# Output of a DFT surrogate for known or invented materials (not calculations)

With ML-r²SCAN, we obtain for Ga2Hf3N6 in P6322 an estimated bandgap energy of 1.3 eV. With ML-HSE06, we obtain for KAsO3 in R-3 a static dielectric constant κ of 8.